Learned estimates of DFT results (not calculations):

MnCl4 (space group P-3m1) by ML-r2SCAN+U → electron density of states mass 5 m_e
RbZnNpS3 (space group No. 63) by ML-r2SCAN+rVV10 → electron density of states mass 0.8 m_e
Sr2NbWO6 (space group No. 14) by ML-r2SCAN+U → electron density of states mass 1.3 m_e
MnTl4Ni3P4O16 (space group No. 15) by ML-r2SCAN+U → electron density of states mass 6 m_e
ordered Na0.5Cs1.5CdCl4 (space group No. 164) by ML-r2SCAN+rVV10 → electron density of states mass 0.5 m_e
SrAs2F12 (space group No. 2) by ML-r2SCAN+rVV10 → electron density of states mass 0.8 m_e
Zr4Rh5As5 (space group No. 82) by ML-DFT (r2SCAN) → electron density of states mass 1.7 m_e
ordered Ba1.2Sr1.8AlAs3 (space group No. 62) by ML-r2SCAN+rVV10 → electron density of states mass 1.5 m_e
Al7Zn7PN8O8F48 (space group No. 2) by ML-r2SCAN+rVV10 → electron density of states mass 22 m_e
C15H12N2O3 (space group No. 4) by ML-r2SCAN+rVV10 → electron density of states mass 8 m_e
CaSbF5 (space group P21/c) by ML-DFT (r2SCAN) → electron density of states mass 1.5 m_e
Zn2InCr3Se8 (space group No. 166) by ML-DFT (r2SCAN) → electron density of states mass 0.6 m_e
Ba3Ce2U4O18 (space group No. 11) by ML-DFT (r2SCAN) → electron density of states mass 14 m_e
K5H3F2 (space group No. 12) by ML-r2SCAN+rVV10 → electron density of states mass 1.0 m_e
Rb3LaBr6 (space group No. 148) by ML-r2SCAN+rVV10 → electron density of states mass 34 m_e
NaHgAlF6 (space group No. 2) by ML-DFT (r2SCAN) → electron density of states mass 0.7 m_e
double perovskite Ca2LuTaO6 by ML-DFT (r2SCAN) → electron density of states mass 1.3 m_e
C10H15NO2Se (space group No. 4) by ML-r2SCAN+rVV10 → electron density of states mass 7 m_e
Rb4Ti4OI12 (space group Cm) by ML-r2SCAN+U+rVV10 → electron density of states mass 7 m_e
Rb2NbI2Br4 (space group No. 139) by ML-r2SCAN+rVV10 → electron density of states mass 2.1 m_e
Ra2VO3F (space group No. 59) by ML-r2SCAN+U → electron density of states mass 6 m_e
Rb5LiI6 (space group No. 12) by ML-r2SCAN+rVV10 → electron density of states mass 0.3 m_e
KBO2N5 (space group No. 14) by ML-DFT (r2SCAN) → electron density of states mass 18 m_e
YNbO4 (space group No. 13) by ML-DFT (r2SCAN) → electron density of states mass 3 m_e
Fr3La(NbO4)2 (space group No. 164) by ML-DFT (r2SCAN) → electron density of states mass 0.6 m_e
TlSc(BO3)2 (space group No. 15) by ML-DFT (r2SCAN) → electron density of states mass 0.7 m_e
H10WC6O2 (space group No. 62) by ML-r2SCAN+rVV10 → electron density of states mass 9 m_e
ZnW2O6 (space group No. 9) by ML-r2SCAN+U → electron density of states mass 3 m_e
C22H29AlO4 (space group No. 1) by ML-r2SCAN+rVV10 → electron density of states mass 10 m_e
AgAuS4 (space group No. 11) by ML-DFT (r2SCAN) → electron density of states mass 0.8 m_e
PbMn3(CO3)4 (space group C2) by ML-r2SCAN+U → electron density of states mass 4 m_e
ordered CsSr0.5Ca0.5F3 (space group No. 14) by ML-DFT (r2SCAN) → electron density of states mass 0.5 m_e